Estimates, from a fitted model

ML-estimated fundamental band gap [eV]
Ga$_{0.6}$Sb$_{1.4}$Se$_{0.3}$ = 0.65
Sr$_{0.98}$Ge$_{0.02}$Se = 3.83
Sr2K0.79Na0.21ReO6 (Fm-3m) = 2.52
FNi$_{5}$O$_{12}$V$_{3}$ = 2.45
Cr(SbS$_{2}$)$_{2}$ = 0.99
tetragonal PdAl$_{2}$O$_{4}$ (No. 82) = 2.15
BaIn$_{2}$Se$_{2.7}$Te$_{1.3}$ = 2.13
KSb0.2Nb1.8I3O13 = 3.21